# Values estimated by a neural network for possibly hypothetical materials

Within ML-r2SCAN meta-GGA, W in dilute solid solution in bcc Hf is found to have an enthalpy of dissolution of the solute from its elemental form of 1.06 eV.

SnInSb (114) in Immm was studied in ML-r2SCAN meta-GGA, where its WF equals 4.16 eV.

Ge-site Al (Al_Ge) in GeS2 in I4_1/acd was studied in ML-HSE06 hybrid DFT (remark: further charges may be stable), where its acceptor ionization energy (0/−) equals 0.67 eV.

Ba in dilute solid solution in Ag in P6_3/mmc was studied in ML-r2SCAN meta-GGA, where its enthalpy of dissolution of the solute from its elemental form equals 0.87 eV.